ML estimates for known or invented materials (not calculations).

Cs₇FrH₈O₈ in #166 / ML-r2SCAN+U and PBEsol+U / ion-clamped dielectric constant: 2.88
Zr₂Ti in #139, (001) surface plane / ML-r2SCAN / WF: 3.41 eV
rhodium monoboride in #62, (210) surface plane / ML-RPBE / energy of chlorine adsorption with the revised Perdew–Burke–Ernzerhof (RPBE) functional: -0.90 eV
Cd(0001) on BaSO4(001) (baryte structure) / ML-r2SCAN+rVV10 (remark: this method failed a lab check) / interface separation energy: 0.33 J/m2
CdZnSe2 in P3m1 / ML-r2SCAN / bulk modulus: 57 GPa
Zn₈Pt₃Ta₁₉ in #8 / ML-r2SCAN / ω_p: 2.31 eV
In₂CuPS₂ in #119, Mg-on-In substitution (Mg_{In}) / ML-r2SCAN with HSE06 band edges (remark: further charges may be stable) / trap level E_t − E_v (-/0): 0.04 eV
monolayer MoS₂ in contact with Td-WTe₂ / ML-r2SCAN+rVV10 with HSE06 band edges (remark: this method failed a lab check) / Schottky barrier to the conduction band: 0.52 eV